Machine-learning estimates for real and hypothetical materials (not calculations).

Ru$_3$Cr/Al$_2$O$_3$ was studied in ML-DFT-r2SCAN (remark: a learned potential made the glass), where its work per unit area to separate the interface without relaxation equals 1.77 J/m2. Within ML-DFT-r2SCAN, crystalline HfWN$_2$/Al$_2$O$_3$, interfacial oxygen 7 nm⁻² (remark: a learned potential made the glass) is found to have a work per unit area to separate the interface without relaxation of 3.92 J/m2. Within ML-DFT-r2SCAN, Ag$_3$Pt/SiO$_2$ (remark: a learned potential made the glass) is found to have a work per unit area to separate the interface without relaxation of 0.24 J/m2. W$_3$Tc/HfO$_2$ was studied in ML-DFT-r2SCAN (remark: a learned potential made the glass), where its work per unit area to separate the interface without relaxation equals 2.86 J/m2.